Estimates for ideal, clean interfaces

## Ta(111) [Im-3m]/MoTe$_{2}$(0001) [P6$_{3}$/mmc] stack
ML-r²SCAN+rVV10 results
remark: this method failed a lab check: work of separation
ideal work of separation: 1.42 J m⁻²

## SiSe$_{2}$(010) [Ibam]/KH(100) [Fm-3m] stack
ML-r²SCAN+rVV10 results
ideal work of separation: 0.2 J m⁻²

## TmOI(001) [P4/nmm]/BaMoO$_{4}$(001) [I4$_{1}$/a] stack
ML-r²SCAN+rVV10 results
ideal work of separation: 0.33 J m⁻²

## Cs(110) [Im-3m]/TiN(100) [Fm-3m] stack
ML-r²SCAN+rVV10 results
ideal work of separation: 0.34 J m⁻²